Estimates, from a fitted model

For each compound: ML-estimated total thermal conductivity [W/(m K)]; ML-estimated Debye temperature θ_D [K]
ZnGeAs1.6Sb0.4 4.6, 301
indium tin selenide In0.73Sn0.27Se 1.0, 187
Pr2Ti3GeS11 0.8, 308
Cu3NbS3.7Se0.3 3.2, 289
Na2ZrI6O18 (R-3, no. 148) 1.1, 249
zinc manganese telluride Zn0.23Mn0.77Te 3.0, 172
LiTbSe2 2.1, 245
GaO (gallium(II) oxide) 20, 375
samarium palladium oxide Sm2Pd4O11 5.2, 411
BeSnAs2 11, 347
ZnSnP0.8As1.2 3.0, 306
barium gallium tin sulfide BaGa2SnS6 0.9, 251
Sb8Pb9O21 1.6, 201
MgTe3O8 2.6, 366
vanadium nickel sulfide VNiS2 (P6_3/mmc, no. 194) 3.3, 396
iron aluminum gallium oxide Fe2.41Al0.27Ga0.09O4 7.3, 582